Values estimated by a neural network for real and hypothetical materials (not simulated directly)

[ML-r2SCAN, without spin-orbit coupling, averaged at 300 K, over all directions] Ho2ZnGa2P4S9 (No. 31): average effective mass of holes = 1.57 m0
[ML-r2SCAN+rVV10] Cs2CdBr3Cl (No. 71): hole eff. mass = 1.49 m0
[ML-r2SCAN, averaged at 300 K, over all directions] Zn3BN3 (No. 194): average effective mass of holes = 1.25 m0
[ML-r2SCAN+rVV10] C10H8Cl2CuN2 (No. 15): hole eff. mass = 11.7 m0